Surrogate-model predictions

A Li–H defect pair (Li_Hf–H_i) in monoclinic HfO2 in No. 14 was studied in ML-predicted HSE06 (remark: shallow levels aren't counted), where its Ec − ε(0/2−) equals 4.21 eV.